* indium(101)/calcium molybdate (101): ML-r²SCAN+rVV10 with HSE06 band edges (remark: this method failed a lab check) n-type SBH 0.9 eV
* SrPd2Sn2 (Immm), (001) surface: ML-RPBE E$_{ad}$ of H using RPBE 0.1 eV
* amorphous Bi65La35 oxide: ML-r²SCAN with HSE06's shift (remark: a learned potential made the glass; this method failed a lab check) estimated Tauc gap 3.1 eV
* Zn$_{0.0625}$Cd$_{0.9375}$Te/cadmium telluride heterojunction, (001) orientation, at the in-plane lattice constant of CdTe: ML-HSE06+SOC (remark: this method failed a lab check) CBM of the second layer relative to the first layer 0.0 eV
* ThCr2Si2-type SmNi2As2: ML-DFT (r2SCAN) ω$_{p}$ 4.3 eV
* C$_{5}$H$_{15}$NO$_{7}$P$_{2}$ (P$\bar{1}$): ML-r²SCAN+rVV10 effective hole mass 13 m_0
* non-crystalline (Ta$_{2}$O$_{5}$)$_{0.483}$(Al$_{2}$O$_{3}$)$_{0.161}$(GeO$_{2}$)$_{0.305}$(Nb$_{2}$O$_{5}$)$_{0.051}$: ML-r²SCAN+rVV10 (remark: a learned potential made the glass) elastic modulus 87 GPa
* ZrNbW$_{2}$O$_{6}$ (C2/m): ML-r²SCAN+U ΔE$_{f}$ -2.4 eV atom⁻¹
* LiAgAs$_{2}$H$_{4}$Se$_{3}$ (R$\bar{3}$m): ML-r²SCAN+rVV10 ΔE$_{f}$ -0.2 eV atom⁻¹
* non-crystalline Ga$_{6}$Ge$_{23}$Sb$_{4}$Te$_{56}$Se$_{11}$: an ML model of a learned potential specific mass 5.2 g/cm3
* crystalline osmium gate electrode on zirconia, interfacial oxygen 7 nm⁻²: ML-DFT (r2SCAN) (remark: a learned potential made the glass) unrelaxed interfacial separation energy per unit area 1.7 J/m²
* yttrium monosilicide on a cadmium selenide (000$\bar{1}$) substrate: ML-r²SCAN with HSE06 band edges (remark: this method failed a lab check) n-type SBH -0.1 eV
* crystalline MoTaN2 on amorphous ZrO2 with 4.5 O/nm² between them: ML-DFT (r2SCAN) (remark: a learned potential made the glass; this method failed a lab check) Φ$_{m}$,eff 4.5 eV
* Mn$_{5}$Sn$_{3}$ (R$\bar{3}$m), (0001) face: ML-DFT (r2SCAN) surface energy 0.8 J/m²
* Gd7Ni2Te2 (Imm2): ML-hybrid DFT (HSE06) estimated bandgap 0.0 eV
* titanium diselenide/platinum ditelluride monolayer contact: ML-r²SCAN+rVV10 with HSE06 band edges (remark: this method failed a lab check) n-type SBH 1.0 eV
* crystalline BaWC$_{2}$ gate electrode on hafnium oxide: ML-DFT (r2SCAN) (remark: a learned potential made the glass; this method failed a lab check) Φ$_{m}$,eff 3.6 eV
* CaCdH$_{2}$Br$_{2}$O$_{2}$ (R$\bar{3}$m): ML-HSE06+D3 ΔE$_{f}$ -1.6 eV atom⁻¹
* K$_{3}$InAs$_{2}$ (Ibam), interstitial hydrogen atom: an ML model of the study of a defect (r²SCAN+rVV10, against HSE06's band edges) (remark: further charges may be stable) ΔE$_{f}$ of the defect at midgap under optimal growth conditions for its formation 0.9 eV
* Rb$_{3}$AgF$_{6}$ (P2$_{1}$/c): ML-DFT (r2SCAN) m$_{e}$* 14 m_0
* AgAuZnSiTe$_{4}$ (Pc), (010) face: ML-DFT (r2SCAN) surface energy 0.2 J/m²
* YFe$_{5}$Si$_{7}$ (Pc), (010) face: ML-DFT (r2SCAN) meta-GGA (r2SCAN) adsorption energy for *H -0.5 eV
* YCuPb (P$\bar{6}$2m): ML-DFT (r2SCAN) ΔE$_{f}$ -0.5 eV atom⁻¹
* trigonal silicon nitride (10$\bar{1}$0)/BaHfN$_{2}$(001) stack, lattice match 2: ML-r²SCAN+rVV10 (remark: this method failed a lab check) W$_{sep}$ 2.1 J/m²
* amorphous Zn81Hf19 oxide: ML-DFT (r2SCAN) (remark: a learned potential made the glass) DC dielectric constant 15
* Sr$_{2}$Y$_{6}$Al$_{3}$Ag$_{24}$P (P$\bar{6}$2m): ML-DFT (r2SCAN) ω$_{p}$ 3.3 eV
* Zn$_{8}$In$_{4}$NiPd$_{3}$ (P4/mmm): ML-DFT (r2SCAN) modulus of rigidity 28 GPa
* ordered Ga$_{0.5}$Al$_{0.5}$As (I$\bar{4}$2d), interstitial aluminum diffusion, ion charge: 3, path: the easiest: ML-r²SCAN on a learned potential's paths migration energy barrier 1.0 eV
* lanthanum monosulfide (100)/AgScO$_{2}$(0001): ML-r²SCAN+rVV10 with HSE06 band edges (remark: this method failed a lab check) n-type SBH 1.0 eV
* lanthanum aluminate/sodium antimonate heterojunction, (001) orientation, at the in-plane lattice constant of SrTiO$_{3}$: an ML model of a dielectric-dependent hybrid+SOC (remark: this method failed a lab check) VBM of the first layer relative to the second layer 0.8 eV
* K$_{2}$MnSi$_{4}$O$_{10}$ (P$\bar{1}$): ML-r²SCAN+U effective hole mass 28 m_0
* Bi$_{4}$As$_{2}$Se$_{3}$ (P$\bar{3}$m1), interstitial copper atom: an ML model of the study of a defect (r²SCAN+rVV10, against HSE06's band edges) (remark: further charges may be stable) ΔE$_{f}$ of the defect at midgap under optimal growth conditions for its formation 0.1 eV